# Approximate values from a learned model

crystal; symmetry; system; theory; remark; result
C3NbZr2; Immm; -; ML-DFT (r2SCAN); -; ΔEf -0.9 eV/atom
AlLi2Pr2; P4/mbm; -; ML-DFT (r2SCAN); -; unscreened plasma frequency 2.7 eV
Be3O4Zn(010) slab; Pmn2_1; -; ML-DFT (r2SCAN); -; surface energy per unit area 1.3 J/m^2
Ruddlesden–Popper Ba3O7Zr2(001) slab; -; from the bulk band edges; ML-DFT (r2SCAN); -; E_vac − E_VBM 4.1 eV
interface between Zr3Co and amorphous ZrO2; -; -; ML-DFT (r2SCAN); a learned potential made the glass; work of separation W_sep without relaxation 3.9 J/m^2
BaO5RuSn; Pmma; at a temperature of 300 K; ML-DFT (r2SCAN); -; lattice contribution to thermal conductivity in the isotopically pure limit 7 W m-1 K-1
Mg4Sc3Y2; P-3m1; -; ML-DFT (r2SCAN); -; predicted energy gap 0.0 eV
AlLa4Rh6Tb2Zn2; I4mm; -; ML-r²SCAN+rVV10; 4f levels left out; predicted energy gap 0.0 eV
C2MnO6; R-3; -; ML-r²SCAN+U and HSE06; -; electronic part of the relative permittivity (εel) 4.2
AsI7; P2_1/c; -; ML-r²SCAN+rVV10; -; ΔEf 0.0 eV/atom
SrY2O4(001) grown on TiO2(112) (I4_1/amd); -; -; ML-r²SCAN+rVV10 with HSE06 band edges; -; valence band offset ΔEv (positive if lower in TiO2) 0.4 eV
O6Si2Sn; C2/c; silicon-site manganese (MnSi), optimal growth conditions for forming the defect; ML-r²SCAN with HSE06 band edges; further charges may be stable; midgap formation energy 1.5 eV
Br6Cs10F15Fr5; Iba2; -; ML-hybrid DFT (HSE06); -; predicted energy gap 3.7 eV
LiCuInBS4; Pc; -; ML-hybrid DFT (HSE06); -; predicted energy gap 3.0 eV
BaSi; Fd-3m; -; ML-DFT (r2SCAN); -; resistivity ρ at 300 K 75 μΩ cm
Mg3Sc3Fe3Bi2O15; P-1; (011) surface, from the bulk band edges; ML-DFT (r2SCAN); -; E_vac − E_VBM 5.3 eV
TiN(001)/FeB-structured HfSi(210) interface; -; -; ML-r²SCAN+rVV10; this method failed a lab check; work of separation 1.7 J/m^2
AgAu2Ga(121) slab; Pnma; -; ML-DFT (r2SCAN); -; surface energy per unit area 0.8 J/m^2
In0.25Al0.375Ga0.375Sb/AlSb heterostructure (substrate: In0.875Al0.125As(001)); -; -; ML-HSE06+SOC; this method failed a lab check; valence band offset ΔEv (positive if lower in AlSb) 0.4 eV
β-Al1.25In0.25Ga0.5O3/β-In0.25Ga1.75O3 on β-Al0.75Ga1.25O3(001); -; -; an ML model of a dielectric-dependent hybrid+SOC; this method failed a lab check; conduction band offset ΔEc (positive if lower in β-Al1.25In0.25Ga0.5O3) -0.9 eV
amorphous Sc0.7Ti0.3ON0.43–GaN interface; -; -; ML-r²SCAN with hybrid band edges; "a learned potential made the glass; this method failed a lab check"; conduction band offset ΔEc (positive if lower in GaN) 0.7 eV
TiSe2–1L-HfS2 interface; -; -; ML-r²SCAN+rVV10; -; ideal work of separation (unrelaxed) 0.3 J/m^2
Re(0001)–1L-HfS2 interface; -; -; ML-r²SCAN+rVV10 with HSE06 band edges; this method failed a lab check; n-type Schottky barrier 0.3 eV
a-N-Al-H-C (36 at.% Al, 13 at.% H and 11 at.% C, balance N, 2.401 g/cc); -; -; ML-r²SCAN+rVV10; a learned potential made the glass; formation energy per atom -1.2 eV/atom
PbTiO3/PbHfO3 heterostructure (substrate: SrZrO3(001)); -; -; an ML model of a dielectric-dependent hybrid+SOC; this method failed a lab check; conduction band offset ΔEc (positive if lower in PbTiO3) 0.9 eV
VNi2Ga on AlN(0001); -; -; ML-r²SCAN with HSE06 band edges; this method failed a lab check; n-type Schottky barrier 2.4 eV
CrC7O5NHF2; P-1; -; ML-r²SCAN+rVV10; -; bulk modulus B 12 GPa
ZrMoO2; Pnma; neutral O vacancy, O-rich; ML-DFT (r2SCAN); -; ΔEf 5.2 eV
Au6Co3Pd3Si; Pm-3m; -; ML-DFT (r2SCAN); -; average linear thermal expansion coefficient at 300 K 15 ppm/K
Re(0001) on Ta2Si(101) (CuAl2 structure); -; -; ML-r²SCAN+rVV10; this method failed a lab check; work of separation 5.0 J/m^2
a-GeYSrON (24.8 at.% Ge, 11.4 at.% Y, 3.1 at.% Sr, 42.5 at.% O and 18.2 at.% N); -; -; ML-DFT (r2SCAN); a learned potential made the glass; predicted bandgap energy with band tails included 3.0 eV
amorphous potassium gallium zirconium indium oxide (Ga/(K+Ga+Zr+In) = 0.2, Zr/(K+Ga+Zr+In) = 0.19, In/(K+Ga+Zr+In) = 0.16); -; -; ML-r²SCAN+rVV10; a learned potential made the glass; formation energy per atom -2.4 eV/atom